Surrogate-model predictions

ML-r2SCAN+rVV10 predicts that Fd-3m Si(110) on I-42d CuBSe2(101) has a work of separation of 1.78 J/m².

ML-r2SCAN+rVV10 gives an InP(110)/K3As(0001) stack a work of separation of 0.53 J/m².

ML-r2SCAN+rVV10 predicts that an AgSbF6(100)/PbBr2(100) stack has a work of separation of 0.33 J/m².

ML-r2SCAN+rVV10 predicts that a PrPt2(100)/NbO(100) stack has a work of separation of 3.37 J/m².

ML-r2SCAN+rVV10 gives a V3Sn(100)/Th(100) stack a work of separation of 3.07 J/m².

ML-r2SCAN+rVV10 predicts that a MgSe2(100)/LiH(100) stack has a work of separation of 0.38 J/m².

ML-r2SCAN+rVV10 gives Fm-3m Rb2TeCl6(110) on Fd-3m Y2Ti2O7(110) a work of separation of 0.53 J/m².

ML-r2SCAN+rVV10 gives a MgB2(10-10)/PdSe2(001) stack (remark: this method failed a lab check: work of separation) a work of separation of 1.64 J/m².